Approximate values from a learned model:

## FeGaO₆Sc₂ (P6₃mc)
ML-r2SCAN+U and HSE06 results
static ε_r: 17

## yttrium orthosilicate (Y₂SiO₅) (Pnma)
ML-HSE06 results
static ε_r: 11

## MgSb₄Se₇ (P-3m1)
ML-r2SCAN and r2SCAN+rVV10 results
static ε_r: 100

## SiC₂O₄·2H₂O (C2/c)
ML-r2SCAN+U+rVV10 and HSE06 results
static ε_r: 4.2

## CrF₁₂Sb₂ (P2/c)
ML-r2SCAN+U and HSE06 results
static ε_r: 4.8

## ordered Ba₀.₅Ca₀.₅AuSe₁.₅S₀.₅ (P1)
ML-r2SCAN and r2SCAN+rVV10 results
static ε_r: 17

## Ca(OH)₂·H₂O (Pmc2₁)
ML-r2SCAN and r2SCAN+rVV10 results
static ε_r: 7

## scheelite thorium germanate
ML-HSE06 results
static ε_r: 17

## ordered BaMg₂Te₂.₂₅S₀.₇₅ (Pnna)
ML-r2SCAN and PBEsol+U results
static ε_r: 13

## LaBi2O4I (P4/mmm)
ML-r²SCAN results
static ε_r: 34

## K2CdTe2 (Ibam)
ML-r²SCAN results
static ε_r: 8

## CaLaFeSbO6 (P21)
ML-r2SCAN+U, with HSE06's ε∞ results
static ε_r: 18

## Cd3Al3NbSi2O14 (P321)
ML-HSE06 results
static ε_r: 14

## magnesium indium telluride (MgIn₂Te₄) (I-4)
ML-r2SCAN and r2SCAN+rVV10 results
static ε_r: 10

## BrI₂Ir (P-4)
ML-r2SCAN and r2SCAN+rVV10 results
static ε_r: 7

## ordered ZnSnGe₃As₀.₅P₅.₅ (P2₁/c)
ML-r²SCAN results
static ε_r: 13